# Predictions of a model fitted to DFT for real and hypothetical materials

[ML-r2SCAN] BaPt4CdB2 (I-42m, #121): net magnetic moment = 0.000 μB per atom
[ML-r2SCAN] BaZnOTe (P6_3mc, #186): size of hydrostatic d = 1.95 pC/N
[ML-r2SCAN] NbCrCo2 (Fm-3m, #225): hydrostatic bulk modulus = 188 GPa
[ML-r2SCAN] MnCoIrSn (F-43m, #216): bulk over shear modulus = 2.50